Surrogate-model predictions

ZrSiS(001) on cubic NbN(100) was studied in ML-estimated r²SCAN+rVV10, where its work of separation equals 1.2 J/m².

Fm-3m Ni(111) on Fm-3m CaF2(111) was studied in ML-estimated r²SCAN+rVV10 (remark: this method failed a lab check: work of separation), where its work of separation equals 0.57 J/m².

Within ML-estimated r²SCAN+rVV10, CaO(100) on ScAuSn(100) is found to have a work of separation of 0.67 J/m².

Nb$_2$Se(001) on GeS(100) was studied in ML-estimated r²SCAN+rVV10 (remark: this method failed a lab check: work of separation), where its work of separation equals 0.59 J/m².

Cmcm NiB(010) on F-43m ZnS(110) was studied in ML-estimated r²SCAN+rVV10 (remark: this method failed a lab check: work of separation), where its work of separation equals 0.94 J/m².

Within ML-estimated r²SCAN+rVV10, Fe$_3$Al(100) on TaB$_2$(10-12) is found to have a work of separation of 5.04 J/m².

In(110) [I4/mmm] deposited on Tl₂PtCl₆(110) [Fm3̄m] was studied in ML-estimated r²SCAN+rVV10 (remark: this method failed a lab check: work of separation), where its work of separation equals 0.47 J/m².

Within ML-estimated r²SCAN+rVV10, P63/mmc V2AlC(0001) on R-3m RbHoO2(0001) (remark: this method failed a lab check: work of separation) is found to have a work of separation of 0.38 J/m².

Within ML-estimated r²SCAN+rVV10, TaN(10-10) (P-62m) on InNbO$_4$(010) (remark: this method failed a lab check: work of separation) is found to have a work of separation of 2.95 J/m².

Within ML-estimated r²SCAN+rVV10, YGe(010) on Hf$_5$Ge$_3$(10-11) is found to have a work of separation of 2.65 J/m².

Within ML-estimated r²SCAN+rVV10, NiWO$_4$(120) on BaPdS$_2$(010) is found to have a work of separation of 0.92 J/m².

Within ML-estimated r²SCAN+rVV10, P4/nmm LaOF(100) on Pnnm FeAs2(101) is found to have a work of separation of 0.87 J/m².

Ni$_2$Ge(100) on BaNiF$_6$(10-10) was studied in ML-estimated r²SCAN+rVV10 (remark: this method failed a lab check: work of separation), where its work of separation equals 1.26 J/m².

TbZn(111) on AlF$_3$(10-11) was studied in ML-estimated r²SCAN+rVV10 (remark: this method failed a lab check: work of separation), where its work of separation equals 1.68 J/m².

Within ML-estimated r²SCAN+rVV10, Fm-3m Au(111) on Cmcm CaTi2O4(001) is found to have a work of separation of 2.02 J/m².

Within ML-estimated r²SCAN+rVV10, TmAu(100) on HfS$_2$(0001) (remark: this method failed a lab check: work of separation) is found to have a work of separation of 1.81 J/m².

Within ML-estimated r²SCAN+rVV10, Au(001)/Y$_2$Si$_2$O$_7$(110) (thortveitite structure) (remark: this method failed a lab check: a work of adhesion's change between two substrates) is found to have a work of separation of 0.73 J/m².

Within ML-estimated r²SCAN+rVV10, Mo(110) on W5Si3(101) (W5Si3 structure) (remark: this method has passed no lab check, and failed one on pairs that react) is found to have a work of separation of 4.78 J/m².

Within ML-estimated r²SCAN+rVV10, NiAl(110)/GeO$_2$(110) (rutile structure) (remark: this method failed a lab check: a work of adhesion's change between two substrates) is found to have a work of separation of 1.43 J/m².

I41/amd Sn(100) on P63/mcm Hf5Al3N(10-10) was studied in ML-estimated r²SCAN+rVV10, where its work of separation equals 2.22 J/m².

Within ML-estimated r²SCAN+rVV10, Hf$_5$Te$_4$(100) on cubic CuI(110) (remark: this method failed a lab check: work of separation) is found to have a work of separation of 0.54 J/m².

Within ML-estimated r²SCAN+rVV10, Fe(110)/MoC(10−10) (tungsten carbide structure) (remark: this method has passed no lab check, and failed one on pairs that react) is found to have a work of separation of 5.58 J/m².

Cd(0001)/La-terminated La$_2$SiO$_5$(010) (X1 oxyorthosilicate structure) was studied in ML-estimated r²SCAN+rVV10 (remark: this method failed a lab check: a work of adhesion's change between two substrates), where its work of separation equals 0.59 J/m².

Within ML-estimated r²SCAN+rVV10, VB(010) on Ca$_2$Si(100) (remark: this method failed a lab check: work of separation) is found to have a work of separation of 2.36 J/m².

Within ML-estimated r²SCAN+rVV10, Ir$_2$Si(010) on BaZrO$_3$(110) (remark: this method failed a lab check: work of separation) is found to have a work of separation of 1.56 J/m².

Within ML-estimated r²SCAN+rVV10, ScPt$_3$(111) on BaMoO$_3$(100) is found to have a work of separation of 2.29 J/m².

Within ML-estimated r²SCAN+rVV10, VB(010) [Cmcm] deposited on BaNiO₃(112̄0) [P6₃/mmc] (remark: this method failed a lab check: work of separation) is found to have a work of separation of 3.35 J/m².

Within ML-estimated r²SCAN+rVV10, R32 Ni3S2(10-11) on R-3m PdCoO2(0001) is found to have a work of separation of 3.27 J/m².

Within ML-estimated r²SCAN+rVV10, P63/mmc Ta2AlC(0001) on P-3m1 PtSe2(0001) is found to have a work of separation of 2.32 J/m².

BaZrN$_2$(001) on CuGaS$_2$(110) was studied in ML-estimated r²SCAN+rVV10, where its work of separation equals 0.61 J/m².

Within ML-estimated r²SCAN+rVV10, Nb$_2$B$_3$(111) on Bi(0001) is found to have a work of separation of 1.4 J/m².

Within ML-estimated r²SCAN+rVV10, P63mc ZnS(0001)B on Fm-3m Mg2Ge(111) is found to have a work of separation of 0.64 J/m².